Task: estimate the ML-r2SCAN result for intermetallic MnCuSn₂ [No. 164].
Answer: absorption cross section per unit volume of a small sphere in water from 400 to 700 nm 13.3 μm²/μm³

Task: estimate the ML-r2SCAN result for Rh₂AuSb (rhodium gold antimonide) [No. 71].
Answer: absorption cross section per unit volume of a small sphere in water from 400 to 700 nm 17.4 μm²/μm³

Task: estimate the ML-r2SCAN result for intermetallic Ba₂AgAl₄Mn₃ [No. 115].
Answer: absorption cross section per unit volume of a small sphere in water from 400 to 700 nm 20.5 μm²/μm³

Task: estimate the ML-r2SCAN result for In₂IrSb (indium iridium antimonide) [No. 59].
Answer: absorption cross section per unit volume of a small sphere in water from 400 to 700 nm 13.1 μm²/μm³

Q: What does ML-r2SCAN give for Sr₂Cu₆Se₃ (strontium copper selenide) [No. 189]?
A: The absorption cross section per unit volume of a small sphere in water from 400 to 700 nm is 13.6 μm²/μm³.

Q: What does ML-r2SCAN give for intermetallic TaAu₅Sn₄ [No. 123]?
A: The absorption cross section per unit volume of a small sphere in water from 400 to 700 nm is 11.2 μm²/μm³.

Q: What does ML-r2SCAN give for In3Cu3Ni3Sb2Mo3Ru7 [C2/c]?
A: The absorption cross section per unit volume of a small sphere in water from 400 to 700 nm is 9.9 μm²/μm³.

Task: estimate the ML-r2SCAN+U+rVV10 result for NiOCl [No. 129].
Answer: absorption cross section per unit volume of a small sphere in water from 400 to 700 nm 47.4 μm²/μm³

Q: What does ML-r2SCAN give for intermetallic Sr₂NiZn₇ [No. 115]?
A: The absorption cross section per unit volume of a small sphere in water from 400 to 700 nm is 23.1 μm²/μm³.

Q: What does ML-r2SCAN give for Y₃Si₂ (yttrium silicide) [No. 127]?
A: The absorption cross section per unit volume of a small sphere in water from 400 to 700 nm is 16.1 μm²/μm³.

Q: What does ML-r2SCAN give for intermetallic SrAuCuAl [No. 160]?
A: The absorption cross section per unit volume of a small sphere in water from 400 to 700 nm is 38.4 μm²/μm³.

Task: estimate the ML-r2SCAN result for Ti₄Nb₄Al₃Ir₃Rh₂ [No. 47].
Answer: absorption cross section per unit volume of a small sphere in water from 400 to 700 nm 10.8 μm²/μm³

Q: What does ML-r2SCAN give for intermetallic Ca₃Au₄Mn₄ [No. 71]?
A: The absorption cross section per unit volume of a small sphere in water from 400 to 700 nm is 25.8 μm²/μm³.

Q: What does ML-r2SCAN give for ordered Hf₀.₂₅Zr₀.₇₅As [No. 230]?
A: The absorption cross section per unit volume of a small sphere in water from 400 to 700 nm is 17.2 μm²/μm³.

Q: What does ML-r2SCAN give for CaNi₃As₂ (calcium nickel arsenide) [No. 12]?
A: The absorption cross section per unit volume of a small sphere in water from 400 to 700 nm is 21.7 μm²/μm³.

Task: estimate the ML-r2SCAN result for intermetallic MgIrZn [No. 74].
Answer: absorption cross section per unit volume of a small sphere in water from 400 to 700 nm 20.0 μm²/μm³

Task: estimate the ML-r2SCAN result for intermetallic Mn₁₅Sn₄ [No. 220].
Answer: absorption cross section per unit volume of a small sphere in water from 400 to 700 nm 15.4 μm²/μm³

Task: estimate the ML-r2SCAN result for TiIr₆Si₄ (titanium iridium silicide) [No. 187].
Answer: absorption cross section per unit volume of a small sphere in water from 400 to 700 nm 10.2 μm²/μm³

Q: What does ML-r2SCAN give for Si₃Ni [No. 225]?
A: The absorption cross section per unit volume of a small sphere in water from 400 to 700 nm is 8.88 μm²/μm³.

Q: What does ML-r2SCAN give for Ba2Cu12Al7 [P-3]?
A: The absorption cross section per unit volume of a small sphere in water from 400 to 700 nm is 19.7 μm²/μm³.

Q: What does ML-r2SCAN give for Zr₃B₂NiAl₃ [No. 189]?
A: The absorption cross section per unit volume of a small sphere in water from 400 to 700 nm is 11.9 μm²/μm³.

Q: What does ML-r2SCAN give for Nb2MoIn [P4/nmm]?
A: The absorption cross section per unit volume of a small sphere in water from 400 to 700 nm is 9.3 μm²/μm³.

Q: What does ML-r2SCAN give for intermetallic YTaPt₄ [No. 191]?
A: The absorption cross section per unit volume of a small sphere in water from 400 to 700 nm is 11.4 μm²/μm³.

Task: estimate the ML-r2SCAN result for intermetallic CaIrPtPd₂ [No. 129].
Answer: absorption cross section per unit volume of a small sphere in water from 400 to 700 nm 16.4 μm²/μm³